| formula | space group | case | theory | γ_surf [J/m^2] |
|---|---|---|---|---|
| BeRe3N6 | Cmc21 | (021) surface | ML-r2SCAN | 1.28 |